{"formula": "film of crystalline AgTi on a-HfO₂, interfacial oxygen 2 nm⁻²", "xc": "ML-r2SCAN", "remark": "a learned potential made the glass; this method failed a lab check", "eWF [eV]": 3.75}
{"formula": "RhSn₂ deposited on InGaAs₂ (001)", "xc": "ML-r2SCAN", "interface energy per unit area [J/m2]": 0.85}
{"formula": "tetragonal Mg₂OPo (101) surface", "sg": "I4̄2d, No. 122", "case": "from the bulk band edges", "xc": "ML-r2SCAN", "E_vac − E_VBM [eV]": 4.98}
{"formula": "amorphous SiO₂/HfO₂ with a dipole layer of In oxide (10.9×10¹⁴ cations/cm²)", "xc": "ML-r2SCAN", "remark": "a learned potential made the glass; this method failed a lab check; the HfO2 is largely crystalline", "shift in threshold voltage [V]": -0.168}
{"formula": "cubic calcium zirconium carbide (CaZr₁₁C₁₆)", "sg": "Fm3̄m, No. 225", "xc": "ML-r2SCAN", "G [GPa]": 140}
{"formula": "cubic ordered Cd₀.₇₅Zn₀.₂₅Te (100) surface", "sg": "P4̄3m, No. 215", "xc": "ML-RPBE", "DFT-RPBE adsorption energy E_ads of H [eV]": 1.49}
{"formula": "rhombohedral beryllium gallium chromium selenide (Be₂GaCr₃Se₈)", "sg": "R3̄m, No. 166", "case": "at 300 K", "xc": "ML-r2SCAN", "isotopically pure lattice thermal conductivity [W m-1 K-1]": 10.1}
{"formula": "trigonal GaSiS₃", "sg": "P3̄1m, No. 162", "xc": "ML-r²SCAN+rVV10", "m_h [mₑ]": 1.11}
{"formula": "triclinic Rb₄Mg₆IrN₃O₃", "sg": "P1̄, No. 2", "xc": "ML-r²SCAN+rVV10", "conduction-band effective mass [mₑ]": 0.77}
{"formula": "orthorhombic magnesium telluride (MgTe)", "sg": "Pnma, No. 62", "case": "(100) slab, from the bulk band edges", "xc": "ML-r²SCAN+rVV10", "E_vac − E_VBM [eV]": 5.99}
{"formula": "film of Cd (0001) on CuAl2-type Ni₂B (101)", "xc": "ML-r²SCAN+rVV10", "remark": "this method failed a lab check", "ideal work of separation (W_sep) [J/m2]": 2.45}
{"formula": "orthorhombic Y₃MoIr₂ intermetallic", "sg": "Cmmm, No. 65", "case": "(010) slab", "xc": "an ML model of the study of adsorption in HSE06+D4 (starting from r²SCAN's structures)", "adsorption energy ΔE_H calculated with HSE06+D4 [eV]": -1.25}